Rough figures, taken from calculations and perturbed at random

Calculations on C on O's site next to La on Al's site in α-Al2O3 with approximate HSE06 (remark: C_O–La_Al(-2) has rearranged away from the named sites) yield a pair binding energy at total charge -2 of 0.25 eV.
With approximate HSE06, we obtain for the V_La defect as a nearest neighbour of Hf on the La sublattice in hexagonal La2O3 a binding energy (attraction positive) for Hf_La(+1) + v_La(-3) → Hf_La–v_La(-2) of 0.63 eV.
Calculations on a Ga vacancy beside N at an O site in β-Ga2O3 (C2/m) with approximate HSE06 (remark: N_O–v_Ga(-4) may not be converged; N_O–v_Ga can rearrange into a lower defect; v_Ga can rearrange into a lower defect) yield a binding energy at E_F = the conduction band's bottom of -1.44 eV.
Calculations on a complex of F on the O sublattice and La substituting for Zr at nearest-neighbour separation in monoclinic ZrO2 (P21/c) with approximate HSE06 (remark: the host may rearrange around F_O–La_Zr(+2); the host may rearrange around La_Zr(+1)) yield a binding energy (positive if they attract) (F_O(+1) + La_Zr(+1) → F_O–La_Zr(+2)) of 0.16 eV.
With approximate HSE06, we obtain for a complex of an O_C substitution and a carbon vacancy in diamond a complex binding energy, O_C(-1) + v_C(-1) → O_C–v_C(-2) of 4.13 eV.
With approximate HSE06, we obtain for the Ga monovacancy paired with a single Be atom replacing Ga at nearest-neighbour distance in zinc-blende GaAs (remark: Be_Ga–v_Ga can rearrange into a lower defect; v_Ga can rearrange into a lower defect) a binding energy (positive if they attract) (Be_Ga(-1) + v_Ga(-1) → Be_Ga–v_Ga(-2)) of -0.12 eV.
Calculations on a complex of Ga on the Sn sublattice and one Ga atom in place of a host Sn atom at nearest-neighbour separation in rutile SnO2 with approximate HSE06 (remark: the host may rearrange around Ga_Sn–Ga_Sn(+1)) yield a binding energy of the complex formed via Ga_Sn(0) + Ga_Sn(+1) → Ga_Sn–Ga_Sn(+1) of 0.25 eV.
With approximate HSE06, we obtain for In on the Si sublattice as a nearest neighbour of an extra Si atom between lattice sites in diamond cubic Si a binding energy (positive if they attract) (In_Si(-1) + Si_i(+1) → In_Si–Si_i(0)) of 1.81 eV.
Calculations on Si on the Hf sublattice as a nearest neighbour of a single H interstitial in polar orthorhombic HfO2 with approximate HSE06 yield an energy released by the reaction Si_Hf(0) + H_i(+1) → Si_Hf–H_i(+1) of 0.2 eV.
Calculations on a complex of substitutional In on the Zn sublattice and a N atom occupying a Se site in cubic ZnSe with approximate HSE06 yield an energy lowering upon pairing, In_Zn(+1) + N_Se(-1) → In_Zn–N_Se(0) of 0.71 eV.
Calculations on a complex of B at a Si site and a missing O atom in Si2N2O (Cmc21) with approximate HSE06 yield a binding energy (Fermi level at mid-gap) of 0.58 eV.
With approximate HSE06, we obtain for C at a site normally held by Ga immediately neighbouring Mg occupying one Ga site in wurtzite GaN (P63mc) a binding energy (positive if they attract) (C_Ga(+2) + Mg_Ga(-1) → C_Ga–Mg_Ga(+1)) of 1.99 eV.
Calculations on the La_Hf-H_i complex in Hf0.5Zr0.5O2 in hafnia's polar orthorhombic form, with Hf and Zr in alternate (001) planes with approximate HSE06 yield a neutral complex dissociation energy of 4.69 eV.
With approximate HSE06, we obtain for substitutional Si on the Ga site paired with a vacant P site at nearest-neighbour distance in zinc-blende GaP (remark: Si_Ga–v_P can rearrange into a lower defect; v_P can rearrange into a lower defect) a binding energy of the +2 complex of 0.06 eV.
Calculations on the first-neighbour pair formed by the V_Mg defect and Na occupying one Mg site in MgO (Fm-3m) with approximate HSE06 yield a complex binding energy for total charge +1 of 0.84 eV.
Calculations on the Ga_Zn-Si_Zn complex in wurtzite ZnO with approximate HSE06 yield a binding energy (positive if they attract) (between neutral defects) of -0.99 eV.